Formula  Symmetry  System  Theory  Energy to exchange two nearby atoms [eV]
W2Te3  R-3  W and Te on each other's sites, charge: 0  ML-DFT-r2SCAN  5.66
AgZnF3  P-1  Ag and Zn on each other's sites, charge: 0  ML-DFT-r2SCAN  1.11
ScGeO3  R-3c  Sc and Ge on each other's sites, charge: 0  ML-r2SCAN+U  1.28
O17 Sc5 Sr5  Pnnm  interchange of one Sc atom and one Sr atom, charge: 0  ML-DFT-r2SCAN  1.74
Cu6 Ga2 Ni1  P63/mmc  interchange of one Ga atom and one Ni atom, charge: 0  ML-DFT-r2SCAN  0.61
Au1 Ge1 Sc1  Pnma  interchange of one Ge atom and one Au atom, charge: 0  ML-DFT-r2SCAN  1.08
Ni1 O3 V1  P21/c  interchange of one V atom and one Ni atom, charge: 0  ML-r2SCAN+U  0.91
Al5 Mn2 Si3 Sr1  P2/m  interchange of one Al atom and one Si atom, charge: 0  ML-DFT-r2SCAN  0.34
Ag2 Al1 Ga1 S4  I-4  interchange of one Al atom and one Ga atom, charge: 0  ML-DFT-r2SCAN  0.09
TiSn  Pnma  Ti and Sn on each other's sites, charge: 0  ML-DFT-r2SCAN  2.32
scandia  Pnma  interchange of one O atom and one Sc atom, charge: 0  ML-DFT-r2SCAN  9.93
RuS2  Pbca  Ru and S on each other's sites, charge: 0  ML-r2SCAN+rVV10  5.45
Zr3Te  P4/mmm  Zr and Te on each other's sites, charge: 0  ML-r2SCAN+rVV10  1.92
Sr4Nb2O9  P21/c  Sr and Nb on each other's sites, charge: 0  ML-DFT-r2SCAN  2.99
Ra3Ca3P4  Pnma  Ra and P on each other's sites, charge: 0  ML-r2SCAN+rVV10  4.56
Co1 Ta1 Zn2  P4mm  interchange of one Co atom and one Ta atom, charge: 0  ML-DFT-r2SCAN  1.03
N8 Nb1 Ru7  Fm-3m  interchange of one Nb atom and one Ru atom, charge: 0  ML-DFT-r2SCAN  0.51
Co1 O4 Ta1  P2/c  interchange of one Ta atom and one Co atom, charge: 0  ML-DFT-r2SCAN  1.19
Hf3 Sc5 Te8  R-3m  interchange of one Hf atom and one Sc atom, charge: 0  ML-DFT-r2SCAN  -0.02
Al1 C2 Fe2  Cmmm  interchange of one Al atom and one Fe atom, charge: 0  ML-DFT-r2SCAN  1.71
Al1 Cr1 Hf1  Imma  interchange of one Al atom and one Cr atom, charge: 0  ML-DFT-r2SCAN  0.22
F1 Na2 O4 Tc1  I41/amd  interchange of one F atom and one O atom, charge: 0  ML-DFT-r2SCAN  2.35
Ba1 O6 Sr2 W1  P213  interchange of one W atom and one Sr atom, charge: 0  ML-DFT-r2SCAN  4.51
P9 Re2 W4  Pmmm  interchange of one W atom and one P atom, charge: 0  ML-DFT-r2SCAN  4.44